Machine-learning estimates, not calculations

We ran estimated HSE06 on a nearest-neighbor pair of a Na atom at an interstitial site and the Hf vacancy in monoclinic HfO2 and found that its pair binding energy (v_Hf(-1) + Na_i(+1) → v_Hf–Na_i(0)) is 2.39 eV.